Machine-learning estimates (not first-principles results).

With ML-r²SCAN+U, we obtain for ScCrF5 (C2/m) an electron density of states mass of 4.3 m_e.
Calculations on monoclinic SrCuIrO6 (C2) with ML-r²SCAN yield an electron density of states mass of 8.3 m_e.
Calculations on CsUOCl4 (C2/m) with ML-r²SCAN+rVV10 yield an electron density of states mass of 14.5 m_e.
Calculations on K2NaV3F12 (R-3) with ML-r²SCAN+U yield an electron density of states mass of 20.0 m_e.
Calculations on tetragonal Hf2Ni2GaBi (I-42d) with ML-r²SCAN yield an electron density of states mass of 1.14 m_e.
Calculations on orthorhombic Li2BeGeS4 (Immm) with ML-r²SCAN yield an electron density of states mass of 0.82 m_e.
With ML-r²SCAN+rVV10, we obtain for triclinic KVP2Se6 (P-1) an electron density of states mass of 5.6 m_e.
With ML-r²SCAN+rVV10, we obtain for orthorhombic GaKBr4 (Pnna) an electron density of states mass of 0.43 m_e.
Calculations on Sr8Mg8O21 (P3m1) with ML-r²SCAN+U yield an electron density of states mass of 2.55 m_e.
Calculations on monoclinic Ba2ZnReO6 (P2_1/c) with ML-r²SCAN+U yield an electron density of states mass of 4.2 m_e.
With ML-r²SCAN+rVV10, we obtain for orthorhombic Cs2Li2HfS4 (C222) an electron density of states mass of 1.12 m_e.
Calculations on Fr2LiCuF6 (Fm-3m) with ML-r²SCAN yield an electron density of states mass of 20.1 m_e.
Calculations on orthorhombic Cs4V2O3Se4 (Pnma) with ML-r²SCAN+rVV10 yield an electron density of states mass of 8.1 m_e.
Calculations on triclinic NaCa2SbBr5 (P-1) with ML-r²SCAN+rVV10 yield an electron density of states mass of 2.02 m_e.
Calculations on Mg3Mn3Al2HgS10 (P1) with ML-r²SCAN yield an electron density of states mass of 0.52 m_e.
With ML-r²SCAN, we obtain for trigonal Sr2H3Br (P-3m1) an electron density of states mass of 1.22 m_e.
With ML-r²SCAN, we obtain for tetragonal Ca2AsCl (I4mm) an electron density of states mass of 0.89 m_e.
Calculations on triclinic C12H16YNO4 (P-1) with ML-r²SCAN+rVV10 yield an electron density of states mass of 7.0 m_e.
Calculations on monoclinic Ca9H7NSe2 (P2_1/c) with ML-r²SCAN+rVV10 yield an electron density of states mass of 2.62 m_e.
With ML-r²SCAN, we obtain for orthorhombic BiNb3O9 (Pnma) an electron density of states mass of 2.9 m_e.
With ML-r²SCAN, we obtain for rhombohedral K2NaSc3F12 (R-3m) an electron density of states mass of 12.5 m_e.
Calculations on K2Y3Tl3Ga4Br18 (C2/m) with ML-r²SCAN+rVV10 yield an electron density of states mass of 2.9 m_e.
With ML-r²SCAN+rVV10, we obtain for orthorhombic FrEuI3 (Cmcm) an electron density of states mass of 0.54 m_e.
Calculations on orthorhombic Ag2FePtS4 (P2_12_12_1) with ML-r²SCAN yield an electron density of states mass of 1.93 m_e.
With ML-r²SCAN+U, we obtain for tetragonal MnHfSnO6 (P4_2nm) an electron density of states mass of 1.87 m_e.
Calculations on monoclinic MnPt2F8 (C2/m) with ML-r²SCAN+U yield an electron density of states mass of 4.6 m_e.
Calculations on orthorhombic Li3GaSiO5 (Pna2_1) with ML-r²SCAN yield an electron density of states mass of 0.53 m_e.
Calculations on rhombohedral ZnNi2MoO6 (R3) with ML-r²SCAN+U yield an electron density of states mass of 5.9 m_e.
Calculations on hexagonal Cs6CoSe4 (P6_3mc) with ML-r²SCAN+rVV10 yield an electron density of states mass of 1.97 m_e.
With ML-r²SCAN, we obtain for cubic Ca6Si2NF (Fm-3m) an electron density of states mass of 0.31 m_e.
With ML-r²SCAN+rVV10, we obtain for orthorhombic Ba3Sr9Te2Se4S6 (Immm) an electron density of states mass of 0.81 m_e.
Calculations on tetragonal Ba2Ca2AgSbSe (I4mm) with ML-r²SCAN+rVV10 yield an electron density of states mass of 0.63 m_e.